Surrogate-model predictions

compound	theory	remark	result
Pm-3n Cr3Si(111) on P-62m NaO(0001)	ML-estimated r2SCAN+rVV10	this method failed a lab check: work of separation	work per unit area to separate the interface into two free surfaces 2.5 J m⁻²
orthorhombic BaZnOS(010) with an orthorhombic Ag₃Sn(001) overlayer	ML-estimated r2SCAN+rVV10	this method failed a lab check: work of separation	work per unit area to separate the interface into two free surfaces 0.7 J m⁻²
V(110) on LaScO3(100) (orthorhombic perovskite structure)	ML-estimated r2SCAN+rVV10	this method failed a lab check: a work of adhesion's change between two substrates	reversible work per unit area to separate the interface into two free surfaces 2.5 J m⁻²
cubic La(110) with a tetragonal Mo₂N(001) overlayer	ML-estimated r2SCAN+rVV10	-	work per unit area to separate the interface into two free surfaces 2.6 J m⁻²
F-43m AlSb(100) on Fm-3m Li2Se(110)	ML-estimated r2SCAN+rVV10	-	work per unit area to separate the interface into two free surfaces 0.6 J m⁻²
tetragonal NbTe₄(100) with a cubic BaNbO₃(110) overlayer	ML-estimated r2SCAN+rVV10	-	work per unit area to separate the interface into two free surfaces 1 J m⁻²
tetragonal InBi(102) with an orthorhombic Fe₃Al₂Si₄(010) overlayer	ML-estimated r2SCAN+rVV10	-	work per unit area to separate the interface into two free surfaces 1.7 J m⁻²
tetragonal ZrS(001) with a cubic YMg(100) overlayer	ML-estimated r2SCAN+rVV10	-	work per unit area to separate the interface into two free surfaces 1.5 J m⁻²
tetragonal TiAl(001) with a cubic Co₂MnSn(100) overlayer	ML-estimated r2SCAN+rVV10	-	work per unit area to separate the interface into two free surfaces 5.5 J m⁻²
hexagonal ZnO(112̄0) with a tetragonal Pt₃Ge(112) overlayer	ML-estimated r2SCAN+rVV10	this method failed a lab check: work of separation	work per unit area to separate the interface into two free surfaces 1.6 J m⁻²
Pm-3m YMg(110) on P-62m NaO(10-10)	ML-estimated r2SCAN+rVV10	this method failed a lab check: work of separation	work per unit area to separate the interface into two free surfaces 4.4 J m⁻²
cubic FeNi₃(111) with a hexagonal NiSb(0001) overlayer	ML-estimated r2SCAN+rVV10	-	work per unit area to separate the interface into two free surfaces 3.6 J m⁻²
Re(0001) on a SiO₂(001) (α-cristobalite type) substrate	ML-estimated r2SCAN+rVV10	this method failed a lab check: a work of adhesion's change between two substrates	reversible work per unit area to separate the interface into two free surfaces 2.6 J m⁻²
cubic CdTe(110) with a cubic Cr₃Si(100) overlayer	ML-estimated r2SCAN+rVV10	this method failed a lab check: work of separation	work per unit area to separate the interface into two free surfaces 1.6 J m⁻²
P63/mmc PtSn(10-10) on Pnma NiGe(001)	ML-estimated r2SCAN+rVV10	-	work per unit area to separate the interface into two free surfaces 2.4 J m⁻²
tetragonal ZrS(001) with a rhombohedral HgIn(101̄4) overlayer	ML-estimated r2SCAN+rVV10	-	work per unit area to separate the interface into two free surfaces 0.8 J m⁻²
rhombohedral RbTmS₂(101̄1) with a tetragonal MnIr(110) overlayer	ML-estimated r2SCAN+rVV10	this method failed a lab check: work of separation	work per unit area to separate the interface into two free surfaces 1.2 J m⁻²
In(101) on a rutile-type OsO₂(101) substrate	ML-estimated r2SCAN+rVV10	this method has passed no lab check, and failed one on pairs that react	reversible work per unit area to separate the interface into two free surfaces 1.4 J m⁻²
orthorhombic Sn₂S₃(101) with a cubic Pt(111) overlayer	ML-estimated r2SCAN+rVV10	this method failed a lab check: work of separation	work per unit area to separate the interface into two free surfaces 1.5 J m⁻²
F-43m ZnSe(100) on P21/c NdS2(010)	ML-estimated r2SCAN+rVV10	-	work per unit area to separate the interface into two free surfaces 1 J m⁻²
cubic Cu(100) with an orthorhombic FeAl₆(001) overlayer	ML-estimated r2SCAN+rVV10	-	work per unit area to separate the interface into two free surfaces 3 J m⁻²
I41/amd Sn(100) on P6/mmm YGa2(11-20)	ML-estimated r2SCAN+rVV10	-	work per unit area to separate the interface into two free surfaces 1.5 J m⁻²
orthorhombic OsAs₂(010) with a monoclinic Sr₂B₂O₅(101) overlayer	ML-estimated r2SCAN+rVV10	-	work per unit area to separate the interface into two free surfaces 0.4 J m⁻²
tetragonal Nb₄N₅(100) with an orthorhombic Pt₂Ge₃(100) overlayer	ML-estimated r2SCAN+rVV10	-	work per unit area to separate the interface into two free surfaces 2.1 J m⁻²